Approximate values from a learned model for materials that may not exist:

When Na3Li3Mn3Cu4O11 (space group P-3m1, #164) is calculated with ML-r²SCAN+U, the E(next same-spin CB) − E(lowest CB) is 0.10 eV.
When Ga2GeSe4 (space group P-3m1, #164) is calculated with ML-r²SCAN+rVV10, the ∂Eg/∂p is 21 meV/GPa.
We ran ML-r²SCAN on VO3Co4 (space group I4/mmm, #139) and found that its elastic tensor component C33 is 242 GPa.
When ZrMgZn11 (space group Cmmm) is calculated with ML-r²SCAN, the reflectivity for light of wavelength 450 nm is 65.9 %.